Estimated by a model fitted to DFT

When Fm-3m Au(111) with a Cmcm YGe3(001) overlayer is calculated with ML-predicted r²SCAN+rVV10, the work of separation (WoS) is 1.94 J/m².

We ran ML-predicted r²SCAN+rVV10 on Pmmn Cu3Sn(001) with a P21212 Pd7Se4(010) overlayer and found that its work of separation (WoS) is 2.06 J/m².

When P42/mnm CrO2(110) with a P63/mcm Ti5Si3(10-10) overlayer is calculated with ML-predicted r²SCAN+rVV10, the work of separation (WoS) is 4.78 J/m².

We ran ML-predicted r²SCAN+rVV10 on Pnma Pt2Ge3(201) on P-3m1 MgBr2(0001) (remark: this method failed a lab check: work of separation) and found that its work of separation (WoS) is 0.25 J/m².